Calculated results with some random noise added

When the Si-F pair (Si$_{Ga}$–F$_{i}$) in indium gallium zinc oxide in P2/m (an ordered alloy) is calculated with approximate HSE06 (remark: Si_Ga–F_i(0) can rearrange into a lower defect; Si_Ga–F_i can rearrange into a lower defect; F_i can rearrange into a lower defect), the pairing energy for Si$_{Ga}^{+}$ + F$_{i}^{-}$ → (Si$_{Ga}$-F$_{i}$)$^{0}$ (energy released on pairing) is 0.19 eV.